Estimates from a network trained on simulations for possibly hypothetical materials.

| formula | symmetry | case | functional | remark | result |
|---|---|---|---|---|---|
| Si3As4 | Pnma | temperature: 300 | ML-r2SCAN meta-GGA | - | isotope-pure κph at T = 300 K, averaged over directions (BTE, r2SCAN) 17 W/(m K) |
| Ca2TeGa3 | #69 | - | ML-r2SCAN meta-GGA | - | enthalpy of formation -0.8 eV atom⁻¹ |
| hexagonal Sc2O2S (0001) covered by antifluorite Na2O (111) | - | - | ML-r2SCAN+rVV10 with HSE06 band edges | - | band offset VBM(Na2O) − VBM(Sc2O2S) 0.5 eV |
| cubic RuAl (100) contact on rhombohedral NaBiO3 (0001) | - | - | ML-r2SCAN+rVV10 with HSE06 band edges | this method failed a lab check | Ec − EF at the interface -0.8 eV |
| Ag4Se | #174 | (0001) slab | ML-r2SCAN meta-GGA | - | work function Φ 4.9 eV |
| HgCdAt4 | #115 | - | ML-r2SCAN+rVV10 | - | bulk modulus 15 GPa |
| Ni3B on H-terminated diamond (111) | - | - | ML-r2SCAN with HSE06 band edges | this method failed a lab check | Ec − EF at the interface 4.7 eV |
| K2La5In2Se6 | #162 | (11-24) slab | ML-r2SCAN+rVV10 | - | work function Φ 3.0 eV |
| glassy Al16.5Si14Y10.7O38.2N20.5 | - | - | ML-r2SCAN with HSE06's shift | a learned potential made the glass; this method failed a lab check | predicted Tauc band gap 4.7 eV |
| TlGe2Te3 | #162 | - | ML-r2SCAN+rVV10 | - | enthalpy of formation -0.1 eV atom⁻¹ |
| PbO (2L) | - | - | ML-r2SCAN+rVV10 | this method failed a lab check | work of adhesion 0.35 J m-2 |
| AuTi4N3 | #63 | (170) slab | ML-r2SCAN meta-GGA | - | work function Φ 3.5 eV |